At the ML-r²SCAN+rVV10 level, PbWO4(001) with an Ag(111) overlayer (remark: this method failed a lab check) shows an interfacial work of separation of 0.53 J/m2.
According to ML-HSE, Y2Sn3Te6 [C2/m] has an E_f of -0.89 eV per atom.
According to ML-r²SCAN with hybrid band edges, the interface between a-Mg0.8Hf0.2O0.87N0.22 and 1L MoSe2 (remark: a learned potential made the glass; this method failed a lab check) has a conduction band offset (CBO, Mg0.8Hf0.2O0.87N0.22 minus MoSe2) of 2.36 eV.
According to ML-r²SCAN+U, TiRu3O6 [P6/mmm] has an orientation-averaged linear expansion coefficient α(300 K) of 6.4 10⁻⁶/K.
According to ML-r²SCAN with HSE06 band edges, Zr2Ga on top of AlN(000-1) (remark: this method failed a lab check) has an electron injection barrier of 1.67 eV.
At the ML-r²SCAN+rVV10 level, non-crystalline 31.6Al2O3-43.4TiO2-25HfO2 (mol%) (remark: a learned potential made the glass) shows a density (d) of 4.91 g/cm3.
According to ML-r²SCAN+rVV10, a NaCdI3(101) slab [I4/mmm] (from the bulk band edges) has an E_vac − E_VBM of 6.41 eV.
At the ML-r²SCAN+rVV10 level, K4SnSiSe6 [P1] shows a shear elastic modulus of 7.8 GPa.
At the ML-HSE level, a CsIn(NH2)4(100) slab [P4/n] (from the bulk band edges) shows an E_vac − E_VBM of 5.09 eV.
According to ML-r²SCAN+rVV10, monolayer GaTe on ZrSiSe has an unrelaxed work of separation W_sep of 0.28 J/m2.
At the ML-r²SCAN level, the (011) surface of Zr5TaSn3 [Imma] shows a work function Φ of 3.83 eV.
At the ML-r²SCAN+rVV10 level, N-terminated Ta2N(11−21) with a Bi(0001) overlayer (remark: this method failed a lab check) shows an interfacial work of separation of 0.67 J/m2.
At the ML-HSE level, beryllium silicon nitride [P41212] shows an E_f of -1.25 eV per atom.
At the ML-r²SCAN+rVV10 with HSE06 band edges level, Fm-3m TaN(100) on a P42/mnm MgF2(101) substrate (remark: this method failed a lab check) shows an electron injection barrier of 2.08 eV.
According to ML-r²SCAN, Li3Ta5B8 [P-6m2] has a shear elastic modulus of 88 GPa.
At the ML model of the study of adsorption in HSE06 (starting from r²SCAN's structures) level, a TiNbGe4(001) slab [F222] shows a H adsorption energy (HSE06) of -0.17 eV.
According to ML-r²SCAN, Au5IrZn4 [P4/mmm] has an E_f of -0.14 eV per atom.
According to ML-r²SCAN, Hf12Si2MoN20 [R3m] has a shear elastic modulus of 113 GPa.
At the ML-r²SCAN level, Y3Pd15Ag2 [R-3m] shows a predicted bandgap energy of 0.00 eV.
According to ML-r²SCAN with HSE06 band edges, fluorine incorporated on the sulfur sublattice in Mg5CdS6 [C2/m] (at the defect's most favorable μ limit) (remark: further charges may be stable) has a formation energy with the Fermi level at midgap of 0.78 eV.
According to ML-r²SCAN, TiNi4Pt3 [I4/mmm] has a shear elastic modulus of 98 GPa.
At the ML-HSE level, NaZr2O2 [Cmmm] shows a predicted bandgap energy of 0.00 eV.
At the ML-r²SCAN level, Pt3Pb on amorphous Al2O3 (remark: a learned potential made the glass; this method failed a lab check) shows a Φ_m,eff of 4.70 eV.
According to ML-r²SCAN+rVV10 with HSE06 band edges, I41/amd Sn(110) on a Pmn21 AgCd2GaS4(100) substrate (remark: this method failed a lab check) has an electron injection barrier of 0.65 eV.